Estimated by a model fitted to DFT

HfO2 (Pca21), Ag on Hf's site next to P on Hf's site by estimated DFT-HSE06 -> complex binding energy (energy cost of separating the pair) for (Ag(Hf)-P(Hf))^4- formed from Ag(Hf)^3- + P(Hf)^- 0.2 eV
4H-CSi, Ge-for-Si substitution complexed with a Mn interstitial by surrogate DFT-HSE06 (remark: shallow levels aren't counted) -> ε(0/+) − Ev 2.04 eV